CsNi4O8 in C2/m, No. 12, (10-1) surface plane; ML-r²SCAN; work function Φ: 5.19 eV